Formula & Symmetry & System & Functional & Adsorption energy of N by RPBE [eV] \\
\hline
Co-Mo compound CoMo & Cmcm & (1 1 1) surface plane & ML-RPBE & -1.1 \\